ML-r2SCAN shifted to the HSE06 gap predicts that monoclinic Sc2 Se2 Te1 (space group C2/m, No. 12) has a static electronic birefringence of 0.111.

ML-r2SCAN shifted to the HSE06 gap predicts that orthorhombic Ac2 Cu1 O4 (space group Cmce, No. 64) has a static electronic birefringence of 0.267.

ML-r2SCAN+rVV10 shifted to the HSE06 gap gives trigonal Ag2 S2 Sr1 (space group P-3m1, No. 164) a static electronic birefringence of 0.0244.

ML-r2SCAN+rVV10 shifted to the HSE06 gap gives monoclinic Cl2 Ni1 S6 (space group P21/c, No. 14) a static electronic birefringence of 0.40.

ML-r2SCAN+rVV10 shifted to the HSE06 gap gives triclinic Bi1 Ga3 Mg6 Se12 V2 (space group P1, No. 1) a static electronic birefringence of 0.107.

ML-r2SCAN+U shifted to the HSE06 gap predicts that SbNbV2O6 (space group R3) has a static electronic birefringence of 0.151.

ML-r2SCAN+rVV10 shifted to the HSE06 gap gives trigonal Bi3 Cl7 Te1 (space group P3m1, No. 156) a static electronic birefringence of 0.117.

ML-r2SCAN+U shifted to the HSE06 gap predicts that MnTi2O6 (space group P42/mnm) has a static electronic birefringence of 0.131.

ML-r2SCAN+rVV10 shifted to the HSE06 gap gives NaRbGeO2Se (space group P1) a static electronic birefringence of 0.167.

ML-r2SCAN shifted to the HSE06 gap predicts that orthorhombic Er1 K1 P4 S12 (space group Pnma, No. 62) has a static electronic birefringence of 0.089.

ML-r2SCAN+rVV10 shifted to the HSE06 gap predicts that triclinic C17H17FClNO3 (space group P-1, No. 2) has a static electronic birefringence of 0.31.

ML-r2SCAN+U+rVV10 shifted to the HSE06 gap gives monoclinic Br4 Mn1 (space group P21/c, No. 14) a static electronic birefringence of 0.51.

ML-r2SCAN shifted to the HSE06 gap predicts that orthorhombic Cu1 S2 Si1 (space group Pnma, No. 62) has a static electronic birefringence of 0.165.

ML-r2SCAN+rVV10 shifted to the HSE06 gap predicts that triclinic Ag1 Cl6 H1 Pt1 (space group P1, No. 1) has a static electronic birefringence of 0.243.

ML-r2SCAN+rVV10 shifted to the HSE06 gap predicts that KTlB2Cl8 (space group R-3) has a static electronic birefringence of 0.0046.

ML-r2SCAN shifted to the HSE06 gap predicts that WFeAl2Si2 (space group F222) has a static electronic birefringence of 0.30.